Machine-learning estimates, not calculations

According to surrogate HSE06, the Sr_Hf-Sn_Hf associate in HfO2 (Pca21) has a complex binding energy (Fermi level at the host's own trapped hole's level, energy cost of separating the pair) of 0.07 eV.
At the estimated HSE06 level, the Li_i-Cr_i associate in 4H-SiC (P63mc) shows a complex binding energy (Fermi energy at mid-gap, energy cost of separating the pair) of 0.05 eV.